# Values estimated by a neural network for known or invented materials

[ML-r²SCAN+rVV10] monolayer WSSe (Se side down) on Zr(0001): unrelaxed work of adhesion = 1.7 J m-2
[ML-r²SCAN+rVV10] ZrSiS/ML BiOCl contact: unrelaxed work of adhesion = 0.2 J m-2
[ML-r²SCAN+rVV10] TiC(100)/ML ZrNCl contact: unrelaxed work of adhesion = 0.4 J m-2
[ML-r²SCAN+rVV10] Ag(111)/ML PbI2 contact: unrelaxed work of adhesion = 0.4 J m-2
[ML-r²SCAN+rVV10] Pb(110)/ML SnS contact: unrelaxed work of adhesion = 0.5 J m-2
[ML-r²SCAN+rVV10] Cd(10-10)/ML ZrSe2 contact: unrelaxed work of adhesion = 0.5 J m-2
[ML-r²SCAN+rVV10] monolayer BiOCl on Pd(110): unrelaxed work of adhesion = 0.8 J m-2
[ML-r²SCAN+rVV10] HfSiS/ML phosphorene contact: unrelaxed work of adhesion = 0.3 J m-2
[ML-r²SCAN+rVV10] CoSi2(111)/ML ZrS2 contact: unrelaxed work of adhesion = 0.6 J m-2
[ML-r²SCAN+rVV10] Ru(11-20)/ML GaTe contact: unrelaxed work of adhesion = 2.3 J m-2
[ML-r²SCAN+rVV10] TiC(100)/ML MoSi2N4 contact: unrelaxed work of adhesion = 0.4 J m-2
[ML-r²SCAN+rVV10] Ti(11-20)/ML h-BN contact: unrelaxed work of adhesion = 1.4 J m-2
[ML-r²SCAN+rVV10] monolayer BiOI on NiSi2(111): unrelaxed work of adhesion = 0.3 J m-2
[ML-r²SCAN+rVV10] As(0001)/ML BiOBr contact: unrelaxed work of adhesion = 0.2 J m-2
[ML-r²SCAN+rVV10] monolayer GaTe on Ru(0001): unrelaxed work of adhesion = 1.4 J m-2
[ML-r²SCAN+rVV10] TiC(100)/ML PtS2 contact: unrelaxed work of adhesion = 0.7 J m-2